# Values estimated by a neural network for known or invented materials (not first-principles results)

crystal, space group, system, theory, remark, result
CaLu2ZrO6, P21/c, -, ML-HSE06, -, estimated energy gap 6.1 eV
MoS4W, P-6m2, "Mo–W antisite pair, charge: 0", ML-r2SCAN+rVV10, -, total energy change on exchanging the positions of two nearby atoms -0.1 eV
Nb3V5, Im-3m, -, ML-r2SCAN, -, free-carrier plasma frequency 5.5 eV
Cs9Na5NbCuS10, P-1, -, ML-r2SCAN+rVV10, -, estimated energy gap 1.4 eV
LaVO4 (lanthanum vanadate), I4_1/amd, "(100) surface plane, from the bulk band edges", ML-HSE06, -, VBM depth below vacuum 8.4 eV
a-Co3Fe66P19Sr12, -, -, ML-r2SCAN, a learned potential made the glass, density ρ 6.0 g cm⁻³
"amorphous SiO2/HfO2 with a mixed-oxide dipole layer (75% Cs, 25% Lu)", -, -, ML-r2SCAN, a learned potential made the glass; this method failed a lab check; the HfO2 is largely crystalline, ΔVth -1.74 V
CaCu2S4Sn, I-42m, -, "ML-HSE06 with spin-orbit coupling where it matters, over all directions", -, average electron effective mass 0.27 m_e